| Crystal | Symmetry | System | Theory | Remark | Result |
|---|---|---|---|---|---|
| cubic ZrO2(110) deposited on tetragonal WSi2(110), coincidence cell 4 | - | - | ML-r²SCAN+rVV10 | this method failed a lab check | ideal work of separation (W_sep) 1.83 J/m^2 |
| CeCrSbO6 | I-4m2 | - | ML-r²SCAN+U | - | estimated VBM–CBM gap 0.93 eV |
| MoPt2Si3/AlGaN2(000-1) | - | - | ML-r²SCAN with HSE06 band edges | this method failed a lab check | n-type SBH 1.56 eV |
| MgCN2 | R-3m | - | ML-DFT-r2SCAN | - | isotopically pure average lattice thermal conductivity at 300 K (r2SCAN, BTE) 26.0 W/m·K |
| Er2Ti3VZn4Fe10 | Cmm2 | - | ML-DFT-r2SCAN | 4f levels left out | estimated VBM–CBM gap 0.00 eV |
| Li3BO | R-3m | neutral Li vacancy, Li-rich | ML-DFT-r2SCAN | - | E_f 0.89 eV |
| interface between Cu3Au(111) and Ta3N5(110) (pseudobrookite type) | - | - | ML-r²SCAN+rVV10 with HSE06 band edges | - | n-type SBH 0.40 eV |
| PbGa2O2(P2O7)2 | P2_1/c | at T = 300 K | ML-r²SCAN+U | - | isotopically pure lattice thermal conductivity 1.73 W/m·K |
| amorphous SiO2/HfO2 with an oxide layer of 75% Th and 25% Zr | - | - | ML-DFT-r2SCAN | a learned potential made the glass; this method failed a lab check; the HfO2 is largely crystalline | Vth shift -0.334 V |
| non-crystalline SnO2-MgO (25 mol% MgO, balance SnO2) | - | - | ML-r²SCAN+rVV10 | a learned potential made the glass | Young's modulus (Y) 130 GPa |
| ZrAg3Pd4 | P4/mmm | - | ML-DFT-r2SCAN | - | plasma frequency ωp 4.06 eV |
| Si0.125Ge0.875/Hg0.3125Cd0.6875Se on Hg0.625Zn0.375S(001) | - | - | ML-HSE06 + spin-orbit coupling | this method failed a lab check | conduction band offset Ec(Hg0.3125Cd0.6875Se) − Ec(Si0.125Ge0.875) -0.79 eV |
| non-crystalline ZrO2-HfO2-Y2O3 (38.6 mol% HfO2 and 17 mol% Y2O3, balance ZrO2) | - | - | ML-r²SCAN+rVV10 | a learned potential made the glass | Young's modulus (Y) 135 GPa |
| PaHfCo2 | Fm-3m | - | ML-DFT-r2SCAN | - | estimated VBM–CBM gap 0.00 eV |
| Pt2Te3 | C2/m | Pt_Te–Te_Pt double antisite, charge: 0 | ML-r²SCAN+rVV10 | - | site-exchange energy for two neighboring atoms 2.16 eV |
| cubic GeTe(100)/cubic RuS2(100) heterointerface | - | - | ML-r²SCAN+rVV10 with HSE06 band edges | - | valence band offset Ev(GeTe) − Ev(RuS2) 1.47 eV |
| RbGd4YO7 | R-3m | neutral O monovacancy, oxygen-rich environment | ML-DFT-r2SCAN | - | E_f 6.90 eV |
| a-SiO2/(La,Sc)Ox/a-HfO2 (La:Sc = 75:25 in the interlayer) | - | - | ML-DFT-r2SCAN | a learned potential made the glass; this method failed a lab check; the HfO2 is largely crystalline | Vth shift -0.540 V |
| Bi6TeO12 | R-3 | Bi on Te's site | ML-DFT-HSE06 | further charges may be stable | acceptor ionization energy (-1/0) 0.49 eV |
| tetragonal NbRu(101)/cubic CdF2(110) | - | - | ML-r²SCAN+rVV10 with HSE06 band edges | this method failed a lab check | n-type SBH 0.11 eV |
| Ba2Sc2BiAsO9 | R-3 | - | ML-DFT-HSE06 | - | high-frequency dielectric constant ε∞ 4.60 |
| Ba4PtZn3 | P4/mbm | - | ML-DFT-r2SCAN | - | estimated VBM–CBM gap 0.00 eV |
| Al0.875Ga0.125As/GaAs0.4375Sb0.5625 on In0.175Ga0.825As(001) | - | - | ML-HSE06 + spin-orbit coupling | this method failed a lab check | conduction band offset Ec(GaAs0.4375Sb0.5625) − Ec(Al0.875Ga0.125As) 0.02 eV |
| ZrNb4Mo | P-3m1 | (0001) surface | ML-DFT-r2SCAN | - | work function φ 3.39 eV |